Surrogate-model predictions

- zinc-blende CdTe [F-43m], diffusion of interstitial Au, q=-1: ML-r²SCAN migration barrier 0.75 eV
- zinc-blende InP [F-43m], Si on In's site next to interstitial F: surrogate HSE06 binding energy (positive if they attract) (Si_In(+1) + F_i(+1) → Si_In–F_i(+2)) 0 eV
- wurtzite ZnO [P6_3mc], vacancy-mediated P diffusion on the Zn sublattice, q=+1: ML-estimated r²SCAN migration barrier 2.76 eV
- β-Ga2O3 [C2/m], Cd on Ga's site next to interstitial Ni: estimated HSE06 binding energy (positive if they attract) (Cd_Ga(0) + Ni_i(+2) → Cd_Ga–Ni_i(+2)) 0.46 eV
- tetragonal rutile SnO2, Ni interstitial adjacent to the H interstitial: ML-estimated HSE06 binding energy (positive if they attract) (H_i(+1) + Ni_i(+1) → H_i–Ni_i(+2)) -0.26 eV
- ceria (CeO2) [Fm-3m], Zn on Ce's site next to interstitial F: estimated HSE06 binding energy (positive if they attract) (between neutral defects) 1.3 eV
- rutile TiO2, substitutional Sr on the Ti site adjacent to substitutional S on the O site: surrogate HSE06 (remark: shallow levels aren't counted) transition level above valence band (0/-2) 1.73 eV
- HfO2 [Pca21], interstitial Hf next to interstitial vanadium (V, which isn't a vacancy): ML-HSE06 (remark: shallow levels aren't counted) transition level above valence band (+3/+2) 3.84 eV
- diamond-cubic Ge [Fd-3m], S on Ge's site next to interstitial Na: ML-HSE06 binding energy (positive if they attract) (between neutral defects) 0.65 eV
- wurtzite GaN, F interstitial adjacent to substitutional S on the N site: estimated HSE06 (remark: shallow levels aren't counted) transition level below conduction band (+2/0) 2.94 eV
- 4H-SiC, Co interstitial adjacent to substitutional Al on the Si site: ML-HSE06 binding energy (positive if they attract) (Al_Si(-1) + Co_i(+1) → Al_Si–Co_i(0)) 0.78 eV
- tetragonal SnO [P4/nmm], diffusion of interstitial Pt, q=0: ML-r²SCAN migration barrier 0.81 eV
- Si-I, N interstitial adjacent to the Cr interstitial: ML-HSE06 binding energy (positive if they attract) (Cr_i(+1) + N_i(0) → Cr_i–N_i(+1)) 1.46 eV
- ordered Hf0.5Zr0.5O2 [Pc], substitutional Mg on the Hf site adjacent to substitutional In on the Hf site, long-range-ordered alloy: ML-HSE06 binding energy (positive if they attract) (In_Hf(-1) + Mg_Hf(-2) → In_Hf–Mg_Hf(-3)) -0.22 eV
- monoclinic ZrO2, substitutional N on the O site adjacent to substitutional Mo on the Zr site: surrogate HSE06 binding energy (positive if they attract) (Mo_Zr(0) + N_O(-1) → Mo_Zr–N_O(-1)) 0.19 eV
- theta-Al2O3, substitutional Ti on the Al site adjacent to substitutional La on the Al site: surrogate HSE06 binding energy (positive if they attract) (Fermi level at mid-gap) 0.27 eV
- bixbyite In2O3, substitutional Ti on the In site adjacent to substitutional P on the In site: ML-predicted HSE06 binding energy (positive if they attract) (P_In(+2) + Ti_In(+1) → P_In–Ti_In(+3)) -0.13 eV
- α-quartz SiO2 [P3221], Na on Si's site next to S on O's site: ML-estimated HSE06 (remark: shallow levels aren't counted) transition level above valence band (+1/-1) 2.74 eV
- fluorite-type CaF2 [Fm-3m], diffusion of interstitial B, q=+1: ML-estimated r²SCAN migration barrier 0.96 eV
- MgO [Fm-3m], Mg vacancy defect adjacent to substitutional Sb on the Mg site: estimated HSE06 (remark: shallow levels aren't counted) transition level above valence band (0/-1) 3.77 eV
- Cu2O [Pn-3m], Ge on Cu's site next to a vacancy of O: ML-predicted HSE06 (remark: shallow levels aren't counted) transition level above valence band (+1/0) 1.38 eV
- tetragonal SrTiO3 [I4/mcm], substitutional Li on the Sr site adjacent to substitutional Cd on the Sr site: ML-predicted HSE06 (remark: shallow levels aren't counted) transition level above valence band (+1/-1) 0.41 eV
- diamond-cubic C [Fd-3m], vacancy-mediated Al diffusion on the C sublattice, q=-1: ML-estimated r²SCAN migration barrier 8.08 eV
- cubic GaAs, substitutional Zn on the Ga site adjacent to substitutional Ag on the Ga site: surrogate HSE06 binding energy (positive if they attract) (Ag_Ga(0) + Zn_Ga(-1) → Ag_Ga–Zn_Ga(-1)) 0.05 eV